About these data: all values are estimated by a machine-learned model of the named method and are neither calculated nor measured. Some random noise has been added.

For a defect pair in SiGe with a single Mg atom replacing Si next to Li occupying one Si site, ML-estimated HSE06 gives the pair binding strength (energy by which the neutral pair lies below its separate neutral constituents) as 1.3 eV.
The binding energy that ML-estimated HSE06 assigns to the Ni interstitial adjacent to an extra Pd atom between lattice sites in SiGe, ordered as zinc blende (the real alloy is random) (remark: all defects neutral) is about 0.8 eV.
Within the ML-estimated HSE06 approximation, the binding energy (cost of moving the two defects far apart, all species neutral) for a single Te atom replacing O and substitutional Hf on the Si site side by side in SiO2 (P3221) takes the value about 0.21 eV.
The table lists the ML-estimated HSE06 pair stabilization energy (energy saved by combining two neutral defects into a neutral complex) for the Y_Si substitutional defect in the first coordination shell of a single Au interstitial in silicon as about 2.8 eV.
Turning to a single C atom replacing O adjacent to S on the O sublattice in Al2O3 (C2/m) (remark: all defects neutral), the ML-estimated HSE06 binding energy amounts to about -0.3 eV.
As for the Mo(110)/β-YF3-type YF3(010) interface with 3.6e14 atoms/cm² of O (remark: this method failed a lab check: a work of adhesion's change between two substrates), the relaxed work of adhesion with ML-estimated r2SCAN+rVV10 comes out at 0.8 J/m2.
With the ML-estimated r2SCAN functional, the work of adhesion (energy per area to part the interface into relaxed surfaces, leaving the impurity where the energy is lower) for Ni(001) deposited over 9.8 O atoms per square nanometre on corundum-type Al2O3(11-20) (remark: not checked against measurements) works out to about 1.4 J/m2.
Our ML-estimated r2SCAN estimate of the segregation energy (best interface site versus semiconductor bulk, negative values favour pile-up) for a single Fe interstitial at an interface site in the Lu/Si(111) stack (remark: an idealized interface) is -2.18 eV.
Density functional theory with ML-estimated r2SCAN puts the solute segregation energy (energy with the dopant at its preferred interface site less that with it in the semiconductor) for an interstitial Ti atom at the junction of amorphous Ti0.8B0.2O1.63N0.18 and SiGe(001) (remark: an idealized interface; a learned potential made the glass) at about -3.0 eV.
The value we adopt for the ML-estimated HSE06 pair dissociation energy (energy needed to split the neutral pair into isolated neutral defects) of the nearest-neighbour pair of one vanadium atom in place of a host Si atom and a single Ag interstitial in zircon, ZrSiO4 is about 0.6 eV.
Based on ML-estimated r2SCAN, the relaxed interfacial work of separation for the Ca(111)-on-C-ended WC(0001) (tungsten carbide structure) interface carrying 13.7 atoms/nm² of N (remark: not checked against measurements) is estimated at 4.0 J/m².
Evaluating the solute segregation energy (energy with the dopant at its preferred interface site less that with it in the semiconductor) for substitutional C at the interface of PdGe on Ge(111) (remark: an idealized interface) with ML-estimated r2SCAN gives about -0.4 eV.
In the case of the interface between CuAu(101) and B-ended aluminium diboride-type NbB2(0001) containing H at a dose of 5.0e14 cm^-2 (remark: not checked against measurements), the relaxed film-substrate work of separation from ML-estimated r2SCAN is 0.8 J/m².
Entry for the defect in silicon made by adding interstitial Na to a single AlV defect (remark: all defects neutral): ML-estimated HSE06 interstitial trapping energy = 1.6 eV.
